Q: What does ML-r²SCAN+rVV10 give for N2SbScTa (P6_3mc)?
A: The B_0 is 143 GPa.

Task: estimate the ML-r2SCAN meta-GGA result for the interface between Ti3Sb and ZnO (0001).
Answer: interface energy -4.41 J m⁻²

Q: What does ML-HSE06 hybrid DFT give for ReH27C24N10O9 (P6_3mc)?
A: The predicted band-gap energy is 2.94 eV.

Q: What does ML-r2SCAN meta-GGA give for the calcium lanthanum hafnium oxide CaLa2HfO6 (R3)?
A: The electronic part of the relative permittivity at the r²SCAN level is 4.13.